A fitted model's guesses for real and hypothetical materials.

BaCa(CO<sub>3</sub>)<sub>2</sub> (No. 11), Cl<sub>O</sub> center, in the growth that favours it most | ML-r2SCAN with HSE06 band edges (remark: further charges may be stable) | formation energy with Fermi level in mid gap 3.21 eV
ZrMn<sub>2</sub>B<sub>4</sub> (No. 71) | ML-r²SCAN | formation energy -0.65 eV per atom
PdTe2 on CdSe(0001) | ML-r²SCAN | interface energy 0.51 J/m²
PdAuIn<sub>2</sub> (No. 63) | ML-r²SCAN | shear modulus 26.8 GPa
ZnBeTe<sub>2</sub>(102) slab (No. 122) | ML-r2SCAN+rVV10 | ionization energy 5.52 eV
BeP<sub>2</sub>(10-1) slab (No. 12) | ML-r2SCAN+rVV10 | surface energy 0.96 J/m²
La4RhTa3 (R-3m) | ML-r²SCAN | formation energy 0.02 eV per atom
Sn11H8Cl2N2OCa (C2/c) | ML-r2SCAN+rVV10 | bulk modulus 18.9 GPa